Q: What does ML-r2SCAN+rVV10 give for C12H16AgNO3 in P-1?
A: The me* is 6 m0.

Task: estimate the ML-HSE06 with spin–orbit coupling result for In0.25Al0.75As/Al0.125Ga0.875As0.1875Sb0.8125 on InP(001) (remark: this method failed a lab check).
Answer: VBM of In0.25Al0.75As relative to Al0.125Ga0.875As0.1875Sb0.8125 -1.0 eV

Task: estimate the ML-hybrid DFT (HSE06) result for Cs3Mg2HgF9 in P-3m1.
Answer: estimated band-gap energy 5.4 eV

Task: estimate the ML-r2SCAN+rVV10 result for monolayer HfSe2 on Td-WTe2.
Answer: unrelaxed interfacial cleavage energy 0.3 J m⁻²

Q: What does ML-r2SCAN+U give for CoRu2InO6 in R3?
A: The shear modulus G is 71 GPa.

Task: estimate the ML-hybrid DFT (HSE06) result for C16H14O5(001) surface in P-1 (from the bulk band edges).
Answer: valence band maximum below the vacuum level 5.8 eV

Q: What does ML-DFT (r2SCAN) give for Ba2Mg5Te5Au4 in P1?
A: The estimated band-gap energy is 1.0 eV.

Q: What does ML-DFT (r2SCAN) give for Be2PN3 in Cc (at 300 K)?
A: The isotopically pure κph is 139 W/mK.

Q: What does ML-DFT (r2SCAN) give for TiFeRuAl(210) surface in F-43m?
A: The workfunction is 4.1 eV.

Task: estimate the ML-r2SCAN+rVV10 result for ordered Na3Tl2Br4.5Cl0.5 in Immm.
Answer: hole effective mass mp* 0.8 m0

Task: estimate the ML-r2SCAN with HSE06 band edges result for Li at the Zn position (Li_Zn) in Zn3TeS2 in Cc (in the growth that favours it most) (remark: further charges may be stable).
Answer: E_form (EF at midgap) 0.0 eV

Task: estimate the ML-r2SCAN+rVV10 with HSE06 band edges result for an orthorhombic BaPdS2(010)/monoclinic Ba3P14(011) junction.
Answer: VBM of BaPdS2 relative to Ba3P14 0.5 eV

Task: estimate the ML-r2SCAN with hybrid band edges, after melting in r2SCAN result for a Pr0.6Sn0.4O1.7 gate dielectric on InGaAs2 (remark: this method failed a lab check; 4f levels left out).
Answer: CBM of Pr0.6Sn0.4O1.7 relative to InGaAs2 1.4 eV

Task: estimate the ML-DFT (r2SCAN) result for Th4Ge3N2 in C2/m.
Answer: estimated band-gap energy 0.0 eV

Q: What does ML-r2SCAN with HSE06 band edges give for Hf2Au on SiGe(001) (remark: this method failed a lab check)?
A: The Schottky barrier to the conduction band is 0.5 eV.

Task: estimate the ML-DFT (r2SCAN) result for the YRh2/AlN(10-10) interface.
Answer: specific interface energy γi 1.7 J m⁻²